Predictions of a model fitted to DFT for known or invented materials

According to ML-r2SCAN meta-GGA, Ce2ZnIn in Fm-3m has a rms Fermi velocity of 2.02 ×10⁵ m/s.
At the ML-r2SCAN meta-GGA level, Pt3Ir5 in I4/mcm shows a rms Fermi velocity of 4.14 ×10⁵ m/s.
At the ML-r2SCAN meta-GGA level, Pd5Ge in Cmmm shows a rms Fermi velocity of 4.26 ×10⁵ m/s.
At the ML-r2SCAN meta-GGA level, Pd2Ba in C2/m shows a rms Fermi velocity of 4.21 ×10⁵ m/s.
At the ML-r2SCAN meta-GGA level, ZnAuPd2Mg2In2 in P-4m2 shows a rms Fermi velocity of 11.9 ×10⁵ m/s.
According to ML-r2SCAN meta-GGA, TiIr3Y2P4 in P-4m2 has a rms Fermi velocity of 4.50 ×10⁵ m/s.
At the ML-r2SCAN+rVV10 level, UCu2Se3 in P21/m shows a rms Fermi velocity of 1.63 ×10⁵ m/s.
At the ML-r2SCAN meta-GGA level, Y2Co14Ga3 in R3m shows a rms Fermi velocity of 2.38 ×10⁵ m/s.
At the ML-r2SCAN meta-GGA level, Hf3Ge4 in I-43d shows a rms Fermi velocity of 4.05 ×10⁵ m/s.
According to ML-r2SCAN meta-GGA, Pd4Hf in R-3m has a rms Fermi velocity of 5.41 ×10⁵ m/s.
At the ML-r2SCAN meta-GGA level, GaZrMnRh in P4mm shows a rms Fermi velocity of 2.90 ×10⁵ m/s.
At the ML-r2SCAN meta-GGA level, Rh7Ru2Ni2 in P-1 shows a rms Fermi velocity of 2.53 ×10⁵ m/s.
According to ML-r2SCAN meta-GGA, ScCaGe in I4/mmm has a rms Fermi velocity of 2.71 ×10⁵ m/s.
According to ML-r2SCAN meta-GGA, Ni14GeP in P4/mmm has a rms Fermi velocity of 2.07 ×10⁵ m/s.
At the ML-r2SCAN meta-GGA level, Cu8O8(NO3) in Fmm2 shows a rms Fermi velocity of 1.53 ×10⁵ m/s.
At the ML-r2SCAN meta-GGA level, Fe6Ge3N2 in I41/acd shows a rms Fermi velocity of 2.19 ×10⁵ m/s.
At the ML-r2SCAN meta-GGA level, Ni2Li3Ge3 in Cmcm shows a rms Fermi velocity of 5.94 ×10⁵ m/s.
According to ML-r2SCAN meta-GGA, SnAg2Sc3 in Cmmm has a rms Fermi velocity of 3.68 ×10⁵ m/s.
According to ML-r2SCAN meta-GGA, V2Rh6C in Fm-3m has a rms Fermi velocity of 3.21 ×10⁵ m/s.
At the ML-r2SCAN meta-GGA level, Ga3In3Al3MnSr3 in I-4m2 shows a rms Fermi velocity of 6.77 ×10⁵ m/s.
At the ML-r2SCAN meta-GGA level, CuCoRhZr in Pmmm shows a rms Fermi velocity of 4.23 ×10⁵ m/s.
At the ML-r2SCAN meta-GGA level, IrNi8Ta3 in R3m shows a rms Fermi velocity of 1.72 ×10⁵ m/s.
At the ML-r2SCAN meta-GGA level, CuCoGa12In5Mg3 in C2/m shows a rms Fermi velocity of 7.50 ×10⁵ m/s.
At the ML-r2SCAN+rVV10 level, Cu6C5N in P3m1 shows a rms Fermi velocity of 5.45 ×10⁵ m/s.